Calculated results with some random noise added

* HfZrO4 in Pc, N on O's site next to W on Hf's site, an ordered alloy: approximate HSE06 (remark: a level of N_O–W_Hf may be missing) transition level above valence band (0/-1) 4.21 eV
* c-indium sesquioxide, substitutional Hf on the In site next to the O self-interstitial (Hf_In–O_i): approximate HSE06 binding energy (positive if they attract) (Hf_In(+1) + O_i(0) → Hf_In–O_i(+1)) 1.07 eV
* monoclinic HfO2 in P21/c, N on O's site next to Ta on Hf's site: approximate HSE06 (remark: N_O–Ta_Hf(+6) has rearranged away from the named sites; N_O–Ta_Hf(+6) may not be converged; the host may rearrange around N_O(+6); N_O(+6) may not be converged) binding energy (positive if they attract) (Fermi level at the host's own trapped hole's level) -1.38 eV
* molybdenite (molybdenum(IV) sulfide) in P6_3/mmc, #194, substitutional N on the S site next to substitutional Ta on the Mo site (NS–TaMo): approximate HSE06 binding energy (positive if they attract) (between neutral defects) 0.28 eV
* wurtzite aluminium nitride, substitutional Zn on the Al site (ZnAl): approximate HSE06 transition level above valence band (0/-1) 0.62 eV
* wurtzite beryllia in P6_3mc, #186, Br hopping between interstitial positions, q = -1: approximate r2SCAN migration barrier (in all three dimensions) 2.77 eV
* ZB indium(III) phosphide, substitutional Se on the P site next to an interstitial H atom (Se_P–H_i): approximate HSE06 binding energy (positive if they attract) (between neutral defects) 0.35 eV
* diamond-cubic germanium, substitutional As atom next to a substitutional As atom (AsGe–AsGe): approximate HSE06 binding energy (positive if they attract) (Fermi level at the conduction band's bottom) 0.43 eV
* 4H-carborundum, substitutional N on the C site next to substitutional P on the C site (NC–PC): approximate HSE06 binding energy (positive if they attract) (N_C(+1) + P_C(+1) → N_C–P_C(+2)) -0.03 eV
* rutile stannic oxide in P4_2/mnm, #136, Ti hopping between interstitial positions, q = +4: approximate r2SCAN (remark: The lowest form's or the saddle's largest moves, in the smaller cell and then in HSE06, add up to over 0.8 Å, so HSE06's value is less sure) migration barrier (along [0 0 1]) 0.63 eV
* ZB gallium(III) arsenide, substitutional Se on the As site next to a Ga vacancy (SeAs–VGa): approximate HSE06 transition level below conduction band (-1/-2) 0.99 eV
* AlAs in F-43m, Se migration by the vacancy mechanism, zinc-blende, on As's site, paired with a vacancy of As, charge +2: approximate r2SCAN (remark: The guest and the vacancy have formal charges of one sign, so they may repel, and be kept together only by the definition) migration barrier (in all three dimensions) 3.01 eV
* wurtzite gallium(III) nitride in P6_3mc, #186, substitutional Fe on the Ga site next to substitutional Sn on the Ga site (FeGa–SnGa): approximate HSE06 binding energy (positive if they attract) (Fe_Ga(0) + Sn_Ga(+1) → Fe_Ga–Sn_Ga(+1)) -0.24 eV
* CuAu-I ordered In0.5Ga0.5As, substitutional Zn on the Ga site next to a Ga vacancy (ZnGa–VGa), alloy with ordered site occupancy: approximate HSE06 (remark: Zn_Ga–v_Ga(-2) is lower with its parts further apart; the host may rearrange around Zn_Ga–v_Ga(-2); Zn_Ga–v_Ga can rearrange into a lower defect; at or just beyond a band edge in HSE06) transition level below conduction band (-2/-3) 0.17 eV
* rock-salt magnesia, substitutional Ti on the Mg site next to an interstitial H atom (Ti_Mg–H_i): approximate HSE06 binding energy (positive if they attract) (Ti_Mg(+2) + H_i(+1) → Ti_Mg–H_i(+3)) -0.73 eV
* zinc-blende gallium(III) phosphide in F-43m, #216, Co hopping between interstitial positions, q = +1, unpaired electrons: 2: approximate r2SCAN migration barrier (in all three dimensions) 0.59 eV
* Si2N2O (disilicon dinitride oxide) in Cmc2_1, #36, substitutional Al on the Si site next to substitutional C on the N site (AlSi–CN): approximate HSE06 (remark: the host may rearrange around Al_Si–C_N(+2)) transition level above valence band (+2/0) 1.43 eV
* WC-type tantalum mononitride in P-6m2, #187, H hopping between interstitial positions: approximate r2SCAN migration barrier (along [0 0 1]) 1.83 eV
* monoclinic zirconium oxide, substitutional La on the Zr site next to an O vacancy (LaZr–VO): approximate HSE06 binding energy (positive if they attract) (between neutral defects) 4.51 eV
* hexagonal lanthanum(III) oxide in P-3m1, #164, substitutional F on the O site next to substitutional N on the O site (FO–NO): approximate HSE06 (remark: the host may rearrange around F_O–N_O(+5); F_O–N_O(+5) may not be converged; N_O(+4) may not be converged) binding energy (positive if they attract) (F_O(+1) + N_O(+4) → F_O–N_O(+5)) -0.85 eV
* InGaZnO4 (indium gallium zinc oxide) in P2/m, #10, substitutional Sn on the In site next to an O vacancy (SnIn–VO), alloy with ordered site occupancy: approximate HSE06 transition level above valence band (+3/+1) 1.75 eV
* cubic yttrium(III) oxide in Ia-3, #206, substitutional Ge on the Y site next to substitutional Hf on the Y site (GeY–HfY): approximate HSE06 (remark: some electrons of Ge_Y(-2) may be the host's own) binding energy (positive if they attract) (Ge_Y(-2) + Hf_Y(+1) → Ge_Y–Hf_Y(-1)) 1.12 eV
* zinc-blende CdTe in F-43m, As on Te's site next to As on Te's site: approximate HSE06 (remark: a lower state of As_Te–As_Te(-1) may be missing) transition level below conduction band (-1/-2) 0.6 eV
* ZnTe in F-43m, Hf migration by the interstitial mechanism, zinc-blende, charge +1, unpaired electrons: 3: approximate r2SCAN (remark: The search reached its limit of time before it had tried every likely hop, so a lower path is likelier than usual; If the spin changes on the way, to 1 unpaired electrons, the barrier in r2SCAN could be as low as 0.99 eV) migration barrier (in all three dimensions) 1.68 eV